Machine-learning estimates for possibly hypothetical materials

## monoclinic LaMg₂Nb₃Ga₃Co₃ in C2/m
ML-DFT-r2SCAN results
E_f: -0.2 eV/atom

## monoclinic Ag₄SbSe₄ in C2/m
ML-r2SCAN+rVV10 results
shear modulus: 13 GPa

## Tc6Ru2H in Fm-3m, (111) surface
ML-DFT-r2SCAN results
WF: 4.9 eV

## amorphous SiO2/HfO2 with an oxide layer of 75% U and 25% Sr
ML-DFT-r2SCAN results
remark: a learned potential made the glass; this method failed a lab check; the HfO2 is largely crystalline
ΔVT: -0.35 V

## I4/mcm AgAuF4(100) on F-43m ZnTe(110)
ML-r2SCAN+rVV10 with HSE06 band edges results
valence band lineup (AgAuF₄ measured from ZnTe): -1.7 eV

## monoclinic CrSb₃Se₆ in P2₁/m
ML-r2SCAN and r2SCAN+rVV10 results
electronic part of the relative permittivity (εel): 15

## junction between HgₓMg₁₋ₓTe (x = 0.3125) and Hg₀.₃₇₅Cd₀.₆₂₅Se₀.₅₆₂₅Te₀.₄₃₇₅, strained to CdTe (110)
ML-HSE06 + SOC results
remark: this method failed a lab check
conduction band lineup (Hg₀.₃₇₅Cd₀.₆₂₅Se₀.₅₆₂₅Te₀.₄₃₇₅ measured from Hg₀.₃₁₂₅Mg₀.₆₈₇₅Te): -1.1 eV

## orthorhombic K₄SrU₃O₁₂ in Cmmm
ML-r2SCAN+U+rVV10 results
estimated bandgap: 2.4 eV